Machine-learning estimates, not calculations

| compound | theory | remark | interfacial work of separation [J m⁻²] |
|---|---|---|---|
| MoB₂(10-14) deposited on Y₂C(10-14) | estimated r²SCAN+rVV10 | - | 2.57 |
| Pm-3m TiTc(110) on Im-3m Mo(111) | estimated r²SCAN+rVV10 | - | 4.58 |
| WSi₂(101) deposited on NaBr(100) | estimated r²SCAN+rVV10 | this method failed a lab check: work of separation | 0.37 |
| Th(111) deposited on Mg₂NF(001) | estimated r²SCAN+rVV10 | this method failed a lab check: work of separation | 1.35 |
| Fe₃Si(111) deposited on Bi₂GeTe₄(0001) | estimated r²SCAN+rVV10 | this method failed a lab check: work of separation | 1.48 |
| TiO₂(110) (P4₂/mnm) deposited on CdCN₂(01-12) | estimated r²SCAN+rVV10 | - | 0.66 |
| LaSb(100) deposited on V(110) | estimated r²SCAN+rVV10 | - | 2.24 |
| Cd(0001)/MgGa₂O₄(001) | estimated r²SCAN+rVV10 | this method failed a lab check: a work of adhesion's change between two substrates | 0.47 |
| TiAl(101)/4H-structured SiC(11−20) | estimated r²SCAN+rVV10 | this method failed its lab check | 3.57 |
| Bi(0001) deposited on Ga(001) | estimated r²SCAN+rVV10 | - | 0.64 |
| Pnma Pd3B(010) on Pmmn CuTe(001) | estimated r²SCAN+rVV10 | - | 1.32 |
| P4132 Mo3Al2C(100) on P63/mmc Hf(10-10) | estimated r²SCAN+rVV10 | - | 4.53 |
| Tl(0001)/PdSi(011) | estimated r²SCAN+rVV10 | this method has passed no lab check, and failed one on pairs that react | 1.4 |
| FeAs₂(010) deposited on t-ZrO₂(001) | estimated r²SCAN+rVV10 | - | 0.77 |
| Re(0001) deposited on NdHg(100) | estimated r²SCAN+rVV10 | - | 3.18 |
| Co₂Al₉(001) deposited on CrO₂(110) | estimated r²SCAN+rVV10 | - | 3.05 |
| Sr(111) on NbB(111) (CrB structure) | estimated r²SCAN+rVV10 | this method has passed no lab check, and failed one on pairs that react | 2 |
| YCu₅(0001) deposited on VNi₃(112) | estimated r²SCAN+rVV10 | - | 4.17 |
| Pt₃Sn(111)/ThO₂(110) | estimated r²SCAN+rVV10 | this method failed a lab check: a work of adhesion's change between two substrates | 1.13 |
| Cd(0001) on KCl(001) (rock salt structure) | estimated r²SCAN+rVV10 | this method failed a lab check: a work of adhesion's change between two substrates | 0.28 |
| Cmcm BaPdS2(110) on P63mc ZnO(0001)A | estimated r²SCAN+rVV10 | - | 1.23 |
| Al(001)/Ta₂O₅(111) | estimated r²SCAN+rVV10 | this method failed a lab check: a work of adhesion's change between two substrates | 0.97 |
| NbAu₂(10-11) deposited on Pd₄Se(001) | estimated r²SCAN+rVV10 | - | 3.45 |
| Pd₃Sn(111) deposited on GaAsO₄(0001) | estimated r²SCAN+rVV10 | this method failed a lab check: work of separation | 1.34 |
| P3112 V6C5(0001) on Pnma Ni3B(010) | estimated r²SCAN+rVV10 | - | 5.68 |
| trigonal La₂O₃(01-11) deposited on KErS₂(0001) | estimated r²SCAN+rVV10 | - | 0.33 |
| PtAl(111) deposited on A15 W(100) | estimated r²SCAN+rVV10 | - | 4.78 |
| cubic La(100) deposited on Si₃Ge(112) [diamond structure (110)] | estimated r²SCAN+rVV10 | this method failed a lab check: work of separation | 2.8 |
| CaF₂(111) deposited on LuNbO₄(22-1) | estimated r²SCAN+rVV10 | - | 1.05 |
| Pd(111)/SnO(001) | estimated r²SCAN+rVV10 | this method failed a lab check: a work of adhesion's change between two substrates | 2.29 |
| ThTe(100) deposited on CaCN₂(01-12) | estimated r²SCAN+rVV10 | this method failed a lab check: work of separation | 0.93 |
| K(110)/CdF₂(111) | estimated r²SCAN+rVV10 | this method failed a lab check: a work of adhesion's change between two substrates | 1.59 |